Neural-network predictions for known or invented materials:

Calculations on Rh$_2$Ga$_3$ (space group No. 139) with ML-r²SCAN yield a cohesion energy of 4.36 eV/atom.
Calculations on AlB$_3$O$_6$ (aluminium metaborate) (space group No. 12) with ML-r2SCAN+rVV10 yield a cohesion energy of 6.71 eV/atom.
With ML-r²SCAN, we obtain for Co$_3$Na$_3$K$_2$ (space group No. 2) a cohesion energy of 2.14 eV/atom.
Calculations on AlMg$_4$AsSe$_4$ (space group No. 160) with ML-r²SCAN yield a cohesion energy of 3.63 eV/atom.
Calculations on Ca2Rh3Bi4 (space group Fmmm) with ML-r²SCAN yield a cohesion energy of 3.75 eV/atom.
Calculations on Au$_4$Ga$_3$Zn$_6$ScHf (space group No. 146) with ML-r²SCAN yield a cohesion energy of 3.01 eV/atom.
Calculations on Pt$_8$Ga$_7$Zn$_6$ (space group No. 65) with ML-r²SCAN yield a cohesion energy of 4.02 eV/atom.
With ML-r²SCAN, we obtain for Pb$_{24}$Pt$_7$TiCs$_5$ (space group No. 26) a cohesion energy of 3.38 eV/atom.
With ML-r²SCAN, we obtain for Pb$_7$AuCu$_8$Ho$_8$ (space group No. 42) a cohesion energy of 4.15 eV/atom.
With ML-r²SCAN, we obtain for Ni$_2$Pr$_2$O$_7$ (space group No. 227) a cohesion energy of 5.46 eV/atom.
With ML-r²SCAN, we obtain for Ge3VO6 (space group Cc) a cohesion energy of 5.08 eV/atom.
With ML-r²SCAN, we obtain for TlGe$_2$ (space group No. 12) a cohesion energy of 3.09 eV/atom.
Calculations on SnSr$_3$B$_8$P$_8$ (space group No. 166) with ML-r2SCAN+rVV10 yield a cohesion energy of 4.99 eV/atom.
Calculations on InY$_3$S$_6$ (space group No. 206) with ML-r²SCAN yield a cohesion energy of 5.20 eV/atom.
Calculations on WSc$_5$TbN$_8$ (space group No. 71) with ML-r²SCAN yield a cohesion energy of 6.54 eV/atom.
With ML-r²SCAN, we obtain for NiFe$_4$La$_4$Ge$_7$ (space group No. 8) a cohesion energy of 4.70 eV/atom.
Calculations on BiSn$_3$Cu$_{18}$As$_2$ (space group No. 187) with ML-r²SCAN yield a cohesion energy of 3.61 eV/atom.
Calculations on SrSc$_3$B$_4$S$_{12}$ (space group No. 155) with ML-r²SCAN yield a cohesion energy of 5.07 eV/atom.
With ML-r²SCAN, we obtain for TiIn$_3$Si$_2$Mo$_2$N$_3$ (space group No. 25) a cohesion energy of 4.89 eV/atom.
With ML-r²SCAN, we obtain for GaBa$_3$N$_3$ (space group No. 62) a cohesion energy of 3.93 eV/atom.
With ML-r2SCAN+rVV10, we obtain for MgCaAgAsO (space group No. 47) a cohesion energy of 4.19 eV/atom.
With ML-r²SCAN, we obtain for FeSc$_7$ (space group No. 187) a cohesion energy of 4.03 eV/atom.
Calculations on Bi3Rh4 (space group I4/mmm) with ML-r²SCAN yield a cohesion energy of 4.04 eV/atom.
Calculations on Al$_2$Tb$_8$CaSr (space group No. 191) with ML-r²SCAN yield a cohesion energy of 3.85 eV/atom.